Machine-learning estimates, not calculations

compound & method & remark & work of separation [J/m²] \\
\hline
P63/mmc Ru(10-10) on Cmcm TiSi2(001) & surrogate r²SCAN+rVV10 & - & 5.1 \\
P63/mmc Nb2GaC(0001) on P6222 TaGe2(10-10) & surrogate r²SCAN+rVV10 & - & 3.8 \\
Pm-3m SrTiO3(110) on P63/mmc TlInS2(10-12) & surrogate r²SCAN+rVV10 & - & 0.9 \\
MoP(0001) [P$\bar{6}$m2] with a TaO$_2$(100) [P4$_2$/mnm] overlayer & surrogate r²SCAN+rVV10 & - & 3.2 \\
InSb(100) [F$\bar{4}$3m] with an InGaO$_3$(10$\bar{1}$2) [P6$_3$/mmc] overlayer & surrogate r²SCAN+rVV10 & - & 1 \\
Ba$_4$As$_2$O(001) [I4/mmm] with a Rb$_2$TeCl$_6$(100) [Fm$\bar{3}$m] overlayer & surrogate r²SCAN+rVV10 & - & 0.3 \\
Ba$_3$In$_2$O$_6$(001) [I4/mmm] with a TbN(100) [Fm$\bar{3}$m] overlayer & surrogate r²SCAN+rVV10 & - & 0.9 \\
ZrO$_2$(110) [Fm$\bar{3}$m] with a ZrB$_{12}$(100) [Fm$\bar{3}$m] overlayer & surrogate r²SCAN+rVV10 & this method failed a lab check: work of separation & 2.1 \\
SrSn(001) [Cmcm] with a Nb$_2$GaC(0001) [P6$_3$/mmc] overlayer & surrogate r²SCAN+rVV10 & - & 2.1 \\
O-terminated PdCoO$_2$(0001)–Hf(0001) interface & surrogate r²SCAN+rVV10 & this method has passed no lab check, and failed one on pairs that react & 6.1 \\
ZnPtF$_6$(01$\bar{1}$2) [R$\bar{3}$] with a TlAgTe(100) [Pnma] overlayer & surrogate r²SCAN+rVV10 & - & 0.6 \\
CoAl(110) [Pm$\bar{3}$m] with a ScSb(100) [Fm$\bar{3}$m] overlayer & surrogate r²SCAN+rVV10 & - & 2.1 \\